Task: estimate the ML-r2SCAN result for Zr3TiPt2N (Immm, orthorhombic).
Answer: intraband plasma frequency 2.80 eV

Task: estimate the ML-r2SCAN result for Al2InCu4Ag4Pt2 (I-4, tetragonal).
Answer: shear modulus 37.2 GPa

Q: What does ML-r2SCAN give for the SrPdV (11-22) surface (P-6m2, hexagonal)?
A: The specific surface energy is 0.84 J/m2.

Task: estimate the ML model of a dielectric-dependent hybrid+SOC result for β-Ga1.25Al0.75O3/β-Ga0.5Al1.5O3 on β-Al0.5In0.5GaO3(010) (remark: this method failed a lab check).
Answer: VBO (β-Al0.75Ga1.25O3 relative to β-Al1.5Ga0.5O3) 0.19 eV

Task: estimate the ML-r2SCAN result for the (111) surface of V2Bi3Au (Cmmm).
Answer: work function Φ 4.16 eV

Task: estimate the ML-r²SCAN with hybrid band edges result for the interface between a-Al0.5Mg0.5O0.91N0.23 and MoS2 monolayer (remark: a learned potential made the glass; this method failed a lab check).
Answer: CBO (Al0.5Mg0.5O0.91N0.23 relative to MoS2) 2.50 eV

Q: What does ML-r2SCAN give for SrCuW2O8 (P-1, triclinic)?
A: The static relative permittivity is 13.7.

Q: What does ML-r²SCAN+rVV10 give for a-Te0.49Si0.34Ge0.17 (remark: a learned potential made the glass)?
A: The formation energy relative to the pure elements is 0.07 eV per atom.

Q: What does ML-r²SCAN+rVV10 give for the Rb3NbS4 (011) surface (Pnma, orthorhombic) (from the bulk band edges)?
A: The VBM depth below vacuum is 4.84 eV.

Task: estimate the ML-r²SCAN with HSE06 band edges result for a Ti2Ga contact to AlGaN2(10-10) (remark: this method failed a lab check).
Answer: n-type Schottky barrier 1.38 eV

Q: What does ML-r2SCAN give for Cr3Ni3Pd (C2/m, monoclinic)?
A: The shear modulus is 78 GPa.

Q: What does ML-r2SCAN give for K2Lu2Ti3Se3O11 (C2, monoclinic)?
A: The CBM effective mass is 2.08 m_0.

Task: estimate the ML-r²SCAN+rVV10 result for P-3m1 Ho2O2Se(0001) on Fd-3m Ge(100) (remark: this method failed a lab check).
Answer: work of separation (WoS) 0.77 J/m2

Task: estimate the ML-r²SCAN+rVV10 result for Ir(001) on top of tungsten carbide-structured MoC(10−10) (remark: this method failed a lab check).
Answer: interfacial cleavage energy 5.70 J/m2

Task: estimate the ML-r²SCAN with hybrid band edges result for the interface between a-Zr0.9Hf0.1O2 and Ge (remark: a learned potential made the glass; this method failed a lab check).
Answer: CBO (Zr0.9Hf0.1O2 relative to Ge) 2.14 eV

Q: What does ML-r2SCAN give for Ti3Mn2CoSn2Ir4Ru2 (P42/mmc)?
A: The bulk modulus K is 218 GPa.

Q: What does ML-HSE06 give for Cs3Ag3As2 (R-3m, rhombohedral)?
A: The estimated band gap is 1.93 eV.

Task: estimate the ML-r²SCAN+rVV10 with HSE06 band edges result for cubic GaSb(110)/hexagonal BaTiSi3O9(11-20).
Answer: VBO (GaSb relative to BaTiSi3O9) 3.85 eV

Q: What does ML-r²SCAN+rVV10 give for MgPNS2 (Pna2_1, orthorhombic)?
A: The CBM effective mass is 1.36 m_0.

Q: What does ML-HSE06 with spin-orbit coupling give for Mg2Cd9GeSe8S4 (P-1)?
A: The estimated band gap is 1.42 eV.

Q: What does ML-r2SCAN give for LaNi2Au3 (Imm2, orthorhombic)?
A: The intraband plasma frequency is 2.76 eV.

Q: What does ML-r²SCAN+rVV10 give for the (201) surface of P2Te (C2/m)?
A: The specific surface energy is 0.20 J/m2.

Q: What does ML-r2SCAN give for a single zinc impurity atom in Ga (Im-3m, cubic)?
A: The dissolution energy from the elemental solute is 0.16 eV.

Q: What does ML-r²SCAN and r²SCAN+rVV10 give for Mg2In2Se5 (P-3m1)?
A: The electronic contribution to the dielectric constant is 6.31.